Rough figures, taken from calculations and perturbed at random

| compound | space group | case | theory | remark | result |
|---|---|---|---|---|---|
| wurtzite GaN | P6_3mc | Mn_Ga-C_Ga associate | approximate DFT-HSE06 | - | binding energy of the complex (neutral defects, energy released on pairing) 2.76 eV |
| monoclinic HfO2 | P2_1/c | Ti_Hf-Sc_Hf associate | approximate DFT-HSE06 | - | binding energy of the complex (neutral defects, energy released on pairing) 0.22 eV |
| ZB InP | - | V_P-Cd_In associate | approximate DFT-HSE06 | at or just beyond a band edge in HSE06 | (0/−1) level's depth below the conduction band minimum -0.05 eV |
| α-Al2O3 | R-3c | Mg_Al-F_O associate | approximate DFT-HSE06 | - | (0/−2) level relative to the valence band maximum 7.77 eV |